Estimated by a model fitted to DFT

| crystal | method | remark | work of separation [J/m²] |
|---|---|---|---|
| cubic SrCl2 (111)/trigonal La2O2Se (0001) | estimated r2SCAN+rVV10 | - | 0.28 |
| orthorhombic Mo2C (101)/tetragonal CuGaTe2 (103) | estimated r2SCAN+rVV10 | this method failed a lab check: work of separation | 2.58 |